Approximate values from a learned model (not simulated directly)

| Compound | Space group | Method | Predicted band gap Eg [eV] |
|---|---|---|---|
| PtIn₃Al₂Rb₃O₁₁ | R3̄m | ML-HSE06 hybrid DFT | 3.8 |